Within ML-r2SCAN meta-GGA, Sr3PN [#62] is found to have a hole polaron binding of 79 meV.

Within ML-r2SCAN+rVV10 and r2SCAN, the magnesium ruthenium selenide MgRu2Se5 [#29] is found to have a hole polaron binding of 13.0 meV.

Within ML-r2SCAN meta-GGA, RhAsTe [#198] is found to have a hole polaron binding of 3.1 meV.

the barium aluminum phosphide Ba3Al3P5 [#167] was studied in ML-r2SCAN+rVV10 and r2SCAN, where its hole polaron binding equals 53 meV.

Pb3ZrSi2O9 [#8] was studied in ML-r2SCAN meta-GGA, where its hole polaron binding equals 191 meV.

Within ML-r2SCAN+rVV10 and r2SCAN, MgAg2SnS2O2 [Imma] is found to have a hole polaron binding of 72 meV.

P2N7H12Br [#2] was studied in ML-r2SCAN+rVV10 and r2SCAN, where its hole polaron binding equals 268 meV.

the strontium zinc antimonide Sr2ZnSb2 [#36] was studied in ML-r2SCAN+rVV10 and r2SCAN, where its hole polaron binding equals 12.2 meV.

Ag2CdSiSe4 [#31] was studied in ML-r2SCAN meta-GGA, where its hole polaron binding equals 23.0 meV.

KHgSbS3 [#15] was studied in ML-r2SCAN+rVV10 and r2SCAN, where its hole polaron binding equals 72 meV.

Within ML-r2SCAN+rVV10 and r2SCAN, the barium scandium aluminum telluride BaScAlTe4 [#125] is found to have a hole polaron binding of 26.9 meV.

Sr4LaYGa2Se10 [#14] was studied in ML-r2SCAN meta-GGA, where its hole polaron binding equals 56 meV.

Within ML-r2SCAN meta-GGA, HfGeO4 [I41/a] is found to have a hole polaron binding of 349 meV.

BeGaAsTe [#160] was studied in ML-r2SCAN meta-GGA, where its hole polaron binding equals 7.4 meV.

BaAg4Te3 [Cmcm] was studied in ML-r2SCAN+rVV10 and r2SCAN, where its hole polaron binding equals 14.5 meV.

the lutetium tin niobium oxide LuSnNbO6 [#102] was studied in ML-r2SCAN meta-GGA, where its hole polaron binding equals 273 meV.

Within ML-r2SCAN meta-GGA, Mg3O2Cl2 [P21/c] is found to have a hole polaron binding of 352 meV.

Co3(PO4)2 [#8] was studied in ML-r2SCAN meta-GGA, where its hole polaron binding equals 290 meV.

Within ML-r2SCAN meta-GGA, MgCd2P2 [P-3m1] is found to have a hole polaron binding of 27.5 meV.

Within ML-r2SCAN meta-GGA, the yttrium lanthanum indium sulfide Y2LaInS6 [#146] is found to have a hole polaron binding of 88 meV.

the neodymium copper tin sulfide Nd3CuSnS7 [#173] was studied in ML-r2SCAN meta-GGA, where its hole polaron binding equals 54 meV.

Within ML-r2SCAN meta-GGA, the niobium vanadium oxide NbVO5 [#85] is found to have a hole polaron binding of 299 meV.

CrGaAs2Se6 [#146] was studied in ML-r2SCAN+rVV10 and r2SCAN, where its hole polaron binding equals 16.2 meV.

Within ML-r2SCAN+rVV10 and r2SCAN, the barium aluminum selenide Ba5Al4Se10 [#42] is found to have a hole polaron binding of 92 meV.